Values estimated by a neural network for real and hypothetical materials.

We ran ML-HSE06 on Ti6Mn5In in No. 71 and found that its estimated band gap Eg is 0.0 eV.